1. amorphous Sn72Cu19Ga9 oxide: ML-r2SCAN+rVV10 (remark: a learned potential made the glass) ρ 6.4 g/cm³
2. Al1 Cr1 Ge1 Nb1 [P6$_3$mc, no. 186]: ML-r2SCAN meta-GGA G-modulus 80 GPa
3. tantalum silicon zinc phosphorus oxide glass (Si/(Ta+Si+Zn+P) = 0.32, Zn/(Ta+Si+Zn+P) = 0.24, P/(Ta+Si+Zn+P) = 0.08): ML-r2SCAN+rVV10 (remark: a learned potential made the glass) ρ 5.1 g/cm³
4. orthorhombic Ba$_3$P$_4$(110)/tetragonal AlGaAs$_2$(001) [zincblende (100)] heterostructure: ML-r2SCAN+rVV10 with HSE06 band edges band offset VBM(Ba$_3$P$_4$) − VBM(AlGaAs$_2$) 0.0 eV
5. B1 C3 Mn9 [P$\bar{3}$c1, no. 165], (11$\bar{2}$2) surface plane: ML-RPBE adsorption energy of atomic oxygen at the GGA-RPBE level -1.0 eV
6. hexagonal Ti(10$\bar{1}$0)/cubic CsHgF$_3$(110) Schottky contact: ML-r2SCAN+rVV10 with HSE06 band edges (remark: this method failed a lab check) Schottky barrier to the conduction band -0.1 eV
7. Ag2MgSnSe4 [I-42m], neutral Se vacancy, Se-rich: ML-r2SCAN+rVV10 formation energy 1.9 eV
8. Cr1 Ni3 O12 Se2 [P$\bar{1}$, no. 2]: ML-r2SCAN+rVV10 bulk modulus B$_0$ 87 GPa